compound; symmetry; system; method; remark; result
AlMg3Pt3; Cmmm; -; ML-DFT (r2SCAN); -; plasma frequency 5.55 eV
Cd0.3125Mg0.6875S/GaAs on GaP0.875Sb0.125(110); -; -; ML-HSE06+SOC; this method failed a lab check; electron barrier from the first layer into the second 0.08 eV
amorphous Al0.91Si0.09O1.545; -; -; ML-DFT (r2SCAN); a learned potential made the glass; static dielectric constant 8.2
MnZn11Zr; C2/m; -; ML-DFT (r2SCAN); -; plasma frequency 3.01 eV
Ba2NdHoO6; P-1; -; ML-r2SCAN+U and HSE06; -; static dielectric constant 28.6
Re in Ta at 750 K; -; -; ML-DFT (r2SCAN); -; free energy of segregation to grain boundaries -0.14 eV
Mg10Ni18Pd27W5; P422; -; ML-DFT (r2SCAN); -; plasma frequency 2.38 eV
Ir(001)/Sc2Si2O7(111) (thortveitite type) interface; -; -; ML-r2SCAN+rVV10; this method failed a lab check; work of separation 1.28 J/m²
ordered Ga0.2Al0.8P; Imm2; Ga-site Cr (Cr(Ga)); ML-r2SCAN with HSE06 band edges; further charges may be stable; transition level above valence band (+1/0) 0.73 eV
Ga2Ir2Sc; P4/mbm; -; ML-DFT (r2SCAN); without LO-TO splitting; highest zone-center phonon 289 cm-1
amorphous Mg32Zn30B30Ga8 oxide; -; -; ML-r2SCAN+rVV10; a learned potential made the glass; Young's modulus 90 GPa
amorphous Hf0.44La0.33Te0.23O1.835; -; -; ML-r2SCAN+rVV10; a learned potential made the glass; formation energy -3.11 eV/atom
amorphous SiLaAlOxNy (Si:La:Al = 61:34:5, O:N = 79:21); -; -; an ML model of a learned potential; -; density 4.09 g/cm³
R-3m PtCoO2(0001) on P-421m BaS3(001); -; -; ML-r2SCAN+rVV10; this method failed a lab check; work of separation 3.41 J/m²
F6MgNb; C2/m; F-site S (S(F)); ML-r2SCAN with HSE06 band edges; further charges may be stable; transition level above valence band (+1/0) 0.79 eV
Fm-3m TiN(100) on P42/mnm MnF2(110); -; -; ML-r2SCAN+rVV10 with HSE06 band edges; this method failed a lab check; electron barrier 1.68 eV